Machine-learning estimates for possibly hypothetical materials (not simulated directly).

We ran ML-r²SCAN+rVV10 on a SrCaMgP2(100) slab (space group No. 36) (from the bulk band edges) and found that its E_vac − E_VBM is 3.98 eV.

When a MnHfO4(100) slab (space group No. 14) (from the bulk band edges) is calculated with ML-r²SCAN+U, the E_vac − E_VBM is 7.56 eV.

We ran ML-HSE06 on a CdC12N2H10Br2(110) slab (space group No. 2) (from the bulk band edges) and found that its E_vac − E_VBM is 6.73 eV.

We ran ML-HSE06 on the (110) surface of CdGeP2 (space group I-42d) (from the bulk band edges) and found that its E_vac − E_VBM is 5.57 eV.

We ran ML-r²SCAN+U on a SrLaFeO4(110) slab (space group No. 107) (from the bulk band edges) and found that its E_vac − E_VBM is 5.46 eV.

We ran ML-r2SCAN on a Ra3SeSO9(116) slab (space group No. 139) (from the bulk band edges) and found that its E_vac − E_VBM is 5.39 eV.

When a CdAl2SnSb4(120) slab (space group No. 82) (from the bulk band edges) is calculated with ML-r²SCAN+rVV10, the E_vac − E_VBM is 4.76 eV.

We ran ML-HSE06 on a Cd3Nd2O6(11-20) slab (space group No. 186) (from the bulk band edges) (remark: 4f levels left out) and found that its E_vac − E_VBM is 5.89 eV.

We ran ML-r2SCAN on a Co2HfSnO6(001) slab (space group No. 69) (from the bulk band edges) and found that its E_vac − E_VBM is 5.62 eV.

When a K4TiO4(-113) slab (space group No. 2) (from the bulk band edges) is calculated with ML-HSE06, the E_vac − E_VBM is 4.27 eV.

When an Al2Sn2O7(010) slab (space group No. 12) (from the bulk band edges) is calculated with ML-r2SCAN, the E_vac − E_VBM is 7.50 eV.

When a BiZn2PO6(010) slab (space group No. 63) (from the bulk band edges) is calculated with ML-r2SCAN, the E_vac − E_VBM is 6.98 eV.

When an AcZn2PN4(102) slab (space group No. 121) (from the bulk band edges) is calculated with ML-r2SCAN, the E_vac − E_VBM is 4.13 eV.

We ran ML-HSE06 on a brownmillerite Ca2FeGaO5(001) slab (from the bulk band edges) and found that its E_vac − E_VBM is 6.25 eV.

When a CdSi2O5(111) slab (space group No. 15) (from the bulk band edges) is calculated with ML-r2SCAN, the E_vac − E_VBM is 7.06 eV.

We ran ML-r2SCAN on a MgZn2Hg3S6(100) slab (space group No. 5) (from the bulk band edges) and found that its E_vac − E_VBM is 6.11 eV.

We ran ML-HSE06 on a Zr8Ti3TeO21(010) slab (space group No. 13) (from the bulk band edges) and found that its E_vac − E_VBM is 6.24 eV.

When a TlP3O9(100) slab (space group No. 9) (from the bulk band edges) is calculated with ML-r²SCAN+U, the E_vac − E_VBM is 9.06 eV.

We ran ML-HSE06 on an AgMg2GaS4(101) slab (space group No. 121) (from the bulk band edges) and found that its E_vac − E_VBM is 6.62 eV.

When a HfZrGe2O8(001) slab (space group No. 119) (from the bulk band edges) is calculated with ML-r2SCAN, the E_vac − E_VBM is 8.11 eV.

We ran ML-HSE06 on a Cu3SiO5(20-1) slab (space group No. 12) (from the bulk band edges) and found that its E_vac − E_VBM is 7.20 eV.

When a KCeCoF6(0001) slab (space group No. 163) (from the bulk band edges) is calculated with ML-r2SCAN, the E_vac − E_VBM is 3.39 eV.

When a BaLa2SnO5(110) slab (space group No. 127) (from the bulk band edges) is calculated with ML-HSE06, the E_vac − E_VBM is 3.45 eV.

We ran ML-r2SCAN on the (010) surface of Ca14Nb7In7Bi2O45 (space group P21/c) (from the bulk band edges) and found that its E_vac − E_VBM is 5.97 eV.